Estimates from a network trained on simulations for materials that may not exist.

## I4/mmm La2O2Te(101) on P21/m Bi2In4S9(001)
ML-r²SCAN+rVV10 with HSE06 band edges results
VBO (La₂O₂Te − Bi₂In₄S₉): 1.18 eV

## SrZn₂As₂ (0001) (P3̄m1) grown on PbTi₃O₇ (001) (P2₁/m)
ML-r²SCAN+rVV10 with HSE06 band edges results
VBO (SrZn₂As₂ − PbTi₃O₇): 2.38 eV

## sodium lutetium sulfide (101̄4) (R3̄m) grown on SiGe (110) (F4̄3m)
ML-r²SCAN+rVV10 with HSE06 band edges results
VBO (NaLuS₂ − SiGe): -2.19 eV

## I4/mcm RbN3(112) on P-3m1 TiS2(0001)
ML-r²SCAN+rVV10 with HSE06 band edges results
VBO (RbN₃ − TiS₂): -0.36 eV

## F-43m ZnTe(110) on R-3c Al2O3(01-12)
ML-r²SCAN+rVV10 with HSE06 band edges results
VBO (ZnTe − Al₂O₃): 3.35 eV

## AlInAs₂ (100) (P4̄m2) [zincblende (110)] grown on tantalum oxynitride (111̄) (P2₁/c)
ML-r²SCAN+rVV10 with HSE06 band edges results
VBO (AlInAs₂ − TaON): 2.10 eV

## titanium dioxide (100) (P4₂/mnm) grown on beryllium aluminate (010) (Pnma)
ML-r²SCAN+rVV10 with HSE06 band edges results
VBO (TiO₂ − BeAl₂O₄): 0.91 eV

## AlGa₃N₄ (010) (Cm) [wurtzite (11-20)] grown on praseodymium aluminate (011̄2) (R3̄c)
ML-r²SCAN+rVV10 with HSE06 band edges results
remark: 4f levels left out
VBO (AlGa₃N₄ − PrAlO₃): 0.75 eV

## barium oxide (100) (Fm3̄m) grown on cadmium sulfide (100) (F4̄3m)
ML-r²SCAN+rVV10 with HSE06 band edges results
VBO (BaO − CdS): 0.19 eV

## sodium phosphide (101̄1) (P6₃/mmc) grown on titanium dioxide (100) (P4₂/mnm)
ML-r²SCAN+rVV10 with HSE06 band edges results
VBO (Na₃P − TiO₂): 2.70 eV

## gallium phosphide (110) (F4̄3m) grown on lithium iodide (111) (Fm3̄m)
ML-r²SCAN+rVV10 with HSE06 band edges results
VBO (GaP − LiI): 0.74 eV

## sodium chloride (100) (Fm3̄m) grown on beryllium fluoride (101̄1) (P3₁21)
ML-r²SCAN+rVV10 with HSE06 band edges results
VBO (NaCl − BeF₂): 3.94 eV

## sodium fluoride (100) (Fm3̄m) grown on magnesium bismuthate (100) (P4₂/mnm)
ML-r²SCAN+rVV10 with HSE06 band edges results
VBO (NaF − Bi₂MgO₆): -1.14 eV

## Te₃SeO₈ (001) (P1̄) grown on yttrium orthoaluminate (001) (Pnma), coincidence cell 2
ML-r²SCAN+rVV10 with HSE06 band edges results
VBO (Te₃SeO₈ − YAlO₃): 0.35 eV

## bismuth niobate (010) (Pnna) grown on calcium iodide (0001) (P3̄m1)
ML-r²SCAN+rVV10 with HSE06 band edges results
VBO (BiNbO₄ − CaI₂): 0.95 eV

## P-3m1 Ge2As2Te5(0001) on P63/mmc Al5C3N(0001)
ML-r²SCAN+rVV10 with HSE06 band edges results
VBO (Ge₂As₂Te₅ − Al₅C₃N): 0.33 eV

## zirconia (110) (Fm3̄m) grown on RuGa₂ (001) (Fddd), coincidence cell 2
ML-r²SCAN+rVV10 with HSE06 band edges results
VBO (ZrO₂ − RuGa₂): -3.70 eV

## silica (110) (I4̄2d) grown on barium nickelate (101̄0) (P6₃/mmc)
ML-r²SCAN+rVV10 with HSE06 band edges results
VBO (SiO₂ − BaNiO₃): -1.36 eV

## silver bromide (100) (Fm3̄m) grown on molybdenum disulfide (0001) (R3m)
ML-r²SCAN+rVV10 with HSE06 band edges results
VBO (AgBr − MoS₂): 0.02 eV

## barium hexafluorosilicate (112̄0) (R3̄m) grown on indium antimonide (111)A (F4̄3m)
ML-r²SCAN+rVV10 with HSE06 band edges results
VBO (BaSiF₆ − InSb): -6.37 eV

## potassium sulfate (100) (Pnma) grown on cadmium sulfide (110) (F4̄3m)
ML-r²SCAN+rVV10 with HSE06 band edges results
VBO (K₂SO₄ − CdS): -1.54 eV

## zinc metasilicate (110) (C2/c) grown on thorium dioxide (111) (Fm3̄m)
ML-r²SCAN+rVV10 with HSE06 band edges results
VBO (ZnSiO₃ − ThO₂): -0.87 eV

## zinc gallate (110) (Fd3̄m) grown on NdCuS₂ (001) (P2₁/c)
ML-r²SCAN+rVV10 with HSE06 band edges results
remark: 4f levels left out
VBO (ZnGa₂O₄ − NdCuS₂): -2.72 eV

## gallium oxide (011̄2) (R3̄c) grown on tin dioxide (110) (P4₂/mnm)
ML-r²SCAN+rVV10 with HSE06 band edges results
VBO (Ga₂O₃ − SnO₂): -0.12 eV

## InGaSb₂ (001) (P4̄m2) [zincblende (100)] grown on yttrium phosphate (100) (I4₁/amd)
ML-r²SCAN+rVV10 with HSE06 band edges results
VBO (InGaSb₂ − YPO₄): 4.91 eV

## Fm-3m PbTe(110) on R-3m KTbS2(10-11)
ML-r²SCAN+rVV10 with HSE06 band edges results
remark: 4f levels left out
VBO (PbTe − KTbS₂): 1.39 eV

## CdZnTe₂ (100) (P4̄m2) [zincblende (110)] grown on titanium dioxide (110) (P4₂/mnm)
ML-r²SCAN+rVV10 with HSE06 band edges results
VBO (CdZnTe₂ − TiO₂): 2.65 eV

## P63/m LaBr3(11-20) on Pmc21 ScAlN2(110) [wurtzite (10-10)]
ML-r²SCAN+rVV10 with HSE06 band edges results
VBO (LaBr₃ − ScAlN₂): -2.11 eV

## titanium nickel tin (100) (F4̄3m) grown on germanium dioxide (100) (P4₂/mnm), coincidence cell 2
ML-r²SCAN+rVV10 with HSE06 band edges results
VBO (TiNiSn − GeO₂): 3.24 eV

## RbTbS₂ (101̄4) (R3̄m) grown on Ba₂ZrO₄ (110) (I4/mmm), coincidence cell 2
ML-r²SCAN+rVV10 with HSE06 band edges results
remark: 4f levels left out
VBO (RbTbS₂ − Ba₂ZrO₄): 1.30 eV

## R3c Ag3AsSe3(11-20) on Pnma Sb2S3(100)
ML-r²SCAN+rVV10 with HSE06 band edges results
VBO (Ag₃AsSe₃ − Sb₂S₃): 1.05 eV

## terbium phosphate (110) (I4₁/amd) grown on lead sulfide (100) (Fm3̄m)
ML-r²SCAN+rVV10 with HSE06 band edges results
remark: 4f levels left out
VBO (TbPO₄ − PbS): -4.12 eV